Surrogate-model predictions for real and hypothetical materials:

[ML-HSE06 on a learned potential's paths] Rb2Mo3O9(SeO3) in P63, No. 173, diffusion of interstitial Rb, ion charge: 2, path: the easiest: migration barrier = 0.69 eV
[an ML model of the study of adsorption in HSE06 (starting from r²SCAN+rVV10's structures)] IrNi(CN)4 (001) surface in Cmcm, No. 63: adsorption energy of CO by HSE06 = -0.30 eV
[ML-r²SCAN and HSE06] zinc silicofluoride in P-1, No. 2: electronic permittivity = 2.03
[ML-r²SCAN with HSE06 band edges] Na2MgSi in P63/mmc, No. 194, Na_i defect (remark: further charges may be stable): transition level above valence band (+1/0) = 0.37 eV
[ML-r²SCAN+rVV10] Nb5S2 in I4/mmm, No. 139: shear modulus = 45.1 GPa
[ML-r2SCAN] Ca2CdNi3Se6 in P21/c, No. 14: bulk modulus = 63 GPa
[ML-HSE06 + spin-orbit coupling] interface of AlSb with MgS0.625Te0.375, strained to AlSb (110) (remark: this method failed a lab check): hole barrier from the first layer into the second = 1.41 eV
[an ML model of the study of adsorption in HSE06 (starting from r²SCAN+rVV10's structures)] AuSbSe (100) surface in C2/m, No. 12: adsorption energy of Cl by HSE06 = -0.03 eV
[ML-r2SCAN] Ti5NbGa6 in Immm: plasma frequency = 3.97 eV
[ML-r²SCAN+rVV10 with HSE06 band edges] CuScSe2 in R3m, No. 160, F_Se defect, in the growth that favours it most (remark: further charges may be stable): formation energy with Fermi level in mid gap = 1.57 eV
[ML-r2SCAN] a-Fe–Co–Y (44 at.% Fe, 41 at.% Co and 15 at.% Y) (remark: a learned potential made the glass): formation energy = 0.05 eV/atom
[ML-r2SCAN] Th3GaMo8Ir9 in Fmmm, (011) surface: surface energy = 2.34 J/m2
[ML-r²SCAN with HSE06's shift] non-crystalline Si-Ti-O-N (cation ratio Si:Ti = 51:49, N/(N+O) = 0.41) (remark: a learned potential made the glass; this method failed a lab check): predicted Tauc gap = 3.36 eV
[ML-r2SCAN] YTi2Pt in Cmcm, No. 63: plasma frequency = 2.67 eV
[ML-r2SCAN] amorphous Si81B11Ge8 oxide (remark: a learned potential made the glass): static dielectric constant = 3.82
[ML-r2SCAN] Sc3SiHg4 in P1, No. 1, Hg–Sc antisite pair, charge: 0: energy to exchange two nearby atoms = 1.19 eV